## Ta<sub>2</sub>V<sub>3</sub>Mn (space group No. 194)
ML-r²SCAN results
formation energy: -0.15 eV/atom